* B3GaAs4 (space group No. 215): ML-r2SCAN + SOC conduction spin splitting 0.0 meV
* LiIr2Si2 (space group No. 127): ML-r²SCAN universal anisotropy index 0.60
* Y4Pt3Ga16 (space group No. 123): ML-r²SCAN least unscreened plasma energy over polarisations 2.18 eV
* Ba3BVS7 (space group No. 62), temp. 300 K: ML-r2SCAN+rVV10 median speed (heat carriers) 1.93 km/s
* AlGaSn5 (space group P4/mmm): ML-r²SCAN interband ε2 (5 eV) 2.18
* Sc2GeO5 (space group P-1): ML-r²SCAN electron Frohlich coupling 2.30
* ordered GeTe0.25Se0.75 (space group No. 186), F-for-Te substitution: ML-r2SCAN+rVV10 with HSE06 band edges (remark: further charges may be stable) transition level below conduction band (+1/0) 0.13 eV
* RaTiO3 (space group No. 87), (130) facet, from the bulk band edges: ML-HSE06 electron affinity 2.06 eV